Surrogate-model predictions

Ca₂AsI(0001) with a Ti₂GaN(0001) overlayer by surrogate r2SCAN+rVV10 (remark: this method failed a lab check: work of separation) => work of separation 0.89 J/m²
Mo(110) coating on BiOCl(001) by surrogate r2SCAN+rVV10 (remark: this method failed a lab check: a work of adhesion's change between two substrates) => work of separation 0.77 J/m²
Cu₃NbSe₄(110) with a ZnAl₂O₄(110) overlayer by surrogate r2SCAN+rVV10 => work of separation 0.87 J/m²
P63/mmc Ti2InN(0001) on Fm-3m Pt(100) by surrogate r2SCAN+rVV10 => work of separation 6.63 J/m²